Estimated by a model fitted to DFT

crystal, space group, system, functional, remark, E_C − ε(-1/-2) [eV]
HfO2, Pca21, nearest-neighbor pair of a beryllium interstitial and a V_O vacancy, ML-predicted HSE06, shallow levels aren't counted, 0.84